Machine-learning estimates, not calculations

[ML-r²SCAN+rVV10] orthorhombic cobalt monoboride (210) covered by cubic Ba₃SnO(100): work of separation = 2.11 J/m^2